Machine-learning estimates, not calculations

{"compound": "hexagonal GaN", "system": "nearest-neighbour configuration of the Si-on-Ga substitution and one K atom in place of a host Ga atom", "method": "ML-estimated HSE06", "binding energy in the neutral charge state [eV]": 3.12}
{"compound": "wurtzite BeO", "system": "single Y atom replacing Be immediately neighbouring Cu on the Be sublattice", "method": "surrogate HSE06", "complex binding energy for total charge +2 [eV]": -0.12}
{"compound": "wurtzite ZnO", "system": "single Si atom replacing Zn with the C_O substitutional defect as its nearest neighbour", "method": "estimated HSE06", "reaction energy gain for C_O(0) + Si_Zn(+2) → C_O–Si_Zn(+2) [eV]": 0.3}
{"compound": "polar orthorhombic HfO2", "system": "complex of a single Lu atom replacing Hf and the Ca_Hf substitutional defect at nearest-neighbour separation", "method": "ML-predicted HSE06", "binding energy of the pair in charge state +1 [eV]": 0.82}
{"compound": "α-quartz SiO2", "system": "carbon atom at an interstitial site beside a C_Si substitution", "method": "ML-HSE06", "binding energy (positive if they attract) (C_Si(0) + C_i(+2) → C_Si–C_i(+2)) [eV]": 2.91}
{"compound": "diamond cubic Si", "space_group": "Fd-3m", "system": "interstitial Na next to interstitial vanadium (V, which isn't a vacancy)", "method": "surrogate hybrid DFT (HSE06)", "Eb ((Na_{i}-vanadium_{i})²⁺ formed from Na_{i}⁺ + vanadium_{i}⁺, energy cost of separating the pair) [eV]": -0.06}
{"compound": "alpha-Al2O3", "system": "one In atom in place of a host Al atom next to the Zr-on-Al substitution", "method": "estimated HSE06", "fixed-charge binding energy for In_Al(-1) + Zr_Al(-1) → In_Al–Zr_Al(-2) [eV]": 1.2}
{"compound": "β-Ga2O3", "space_group": "C2/m", "system": "complex of C at a site normally held by Ga and Be occupying one Ga site at nearest-neighbour separation", "method": "ML-estimated HSE06", "reaction energy gain for Be_Ga(+1) + C_Ga(+1) → Be_Ga–C_Ga(+2) [eV]": 0.69}
{"compound": "β-Si3N4", "system": "complex of substitutional Al on the Si site and Al occupying one Si site at nearest-neighbour separation", "method": "surrogate HSE06", "pair binding energy (Al_Si(0) + Al_Si(0) → Al_Si–Al_Si(0)) [eV]": 0.31}
{"compound": "sinoite (Si2N2O)", "system": "complex of fluorine at a nitrogen site and hafnium on the silicon site", "method": "surrogate HSE06", "binding energy (positive if they attract) (between neutral defects) [eV]": 1.09}
{"compound": "zinc-blende GaP", "system": "vacancy left by a missing Ga atom adjacent to interstitial Co", "method": "surrogate HSE06", "pair binding energy for a Fermi level at the valence band's top [eV]": 0.87}
{"compound": "crystalline InGaZnO4, with Ga and Zn ordered in rows", "system": "complex of Zn on the Ga sublattice and Al occupying one Zn site at nearest-neighbour separation", "method": "ML-predicted HSE06", "binding energy, neutral complex from neutral partners [eV]": 2.81}